{"compound": "Ge–AlP heterointerface (substrate: Si(001))", "method": "ML-HSE06+SOC", "remark": "this method failed a lab check", "conduction-band edge of AlP above that of Ge [eV]": -0.47}
{"compound": "amorphous Al0.66Ta0.17B0.17O0.783N0.591", "method": "ML-r²SCAN+rVV10", "remark": "a learned potential made the glass", "E [GPa]": 163}